Machine-learning estimates for materials that may not exist.

[ML-HSE06] Pt2TlAlRb4Cl14 (space group P41212, no. 92): predicted band gap = 3.05 eV
[ML-r²SCAN] PtNi4 (space group I4/m, no. 87), (1 0 0) face: work function = 4.59 eV
[ML-GW (G0W0@r2SCAN)] C11H20PPd (space group P-1, no. 2): predicted band gap = 4.53 eV
[ML-r2SCAN+rVV10] GaCd2AsS2 (space group P3m1, no. 156): formation energy = -0.65 eV per atom
[ML-r²SCAN] Ge (germanium) (space group I-42d, no. 122), (1 1 0) face: ionization potential = 4.83 eV
[ML-r2SCAN+rVV10] Lu0.42In0.39Sn0.19O1.59 glass (remark: a learned potential made the glass): Young's modulus = 115 GPa
[ML-r²SCAN] Pd (palladium), silver dissolved at low concentration: heat of solution from its element = -0.01 eV
[ML-r2SCAN+rVV10] LaCsPo2 (space group P63/mmc, no. 194), temperature: 300 K: isotopically pure lattice thermal conductivity = 1.54 W/(m K)
[ML-r2SCAN+rVV10 with HSE06 band edges] single-layer PdSe2 supported on VTe2 (remark: this method failed a lab check): electron barrier = 1.18 eV
[ML-r2SCAN+rVV10] Hg2CdBeTe4 (space group P6122, no. 178): mean electron effective mass = 0.100 electron masses
[ML-GGA-PBEsol] ScHf4Pt5 (space group P4/m): formation energy = -1.05 eV per atom
[ML-HSE06] CuTeSeBr (space group P21/c): predicted band gap = 1.79 eV
[ML-r2SCAN+rVV10] Ag2ZrLiCl7 (space group P21/c, no. 14): hole mass = 4.8 m_e
[ML-r²SCAN] Ti3Ba2O8 (space group C2/m, no. 12): static dielectric constant = 54.7
[ML-r2SCAN with HSE06's shift] aluminum silicon bismuth oxynitride glass (Si/(Al+Si+Bi) = 0.23, Bi/(Al+Si+Bi) = 0.15, N/(N+O) = 0.32) (remark: a learned potential made the glass; this method failed a lab check): predicted Tauc gap = 3.89 eV
[ML-r2SCAN with HSE06 band edges] interface between MgRh and Si(110) (remark: this method failed a lab check): electron barrier = 0.58 eV
[ML-r2SCAN+rVV10] VYSe2S2 (space group P-1, no. 2): bulk modulus = 21.1 GPa
[an ML model of the study of adsorption in HSE06 (starting from r2SCAN's structures)] AlZn2Ni5 (space group Cmmm, no. 65), (2 2 1) face: adsorption energy of OH by HSE06 = -0.49 eV
[ML-r²SCAN] interface between RhBi2 and BeTe(110): interface energy = 0.68 J/m²
[ML-r²SCAN] CeSn3 (space group Pm-3m): plasma frequency = 5.63 eV
[ML-r2SCAN+rVV10 with HSE06 band edges] single-layer GeSe supported on Pd(100) (remark: this method failed a lab check): electron barrier = 0.84 eV
[ML-r²SCAN] silicon lanthanum aluminum oxynitride glass (La/(Si+La+Al) = 0.19, Al/(Si+La+Al) = 0.14, N/(N+O) = 0.44) (remark: a learned potential made the glass): static dielectric constant = 10.9
[ML-r2SCAN+rVV10 with HSE06 band edges] monolayer ZrSe2 on PdTe2 (remark: this method failed a lab check): electron barrier = 0.26 eV
[ML-r²SCAN] InIr3Mg2 (space group Cmmm, no. 65): bulk modulus = 172 GPa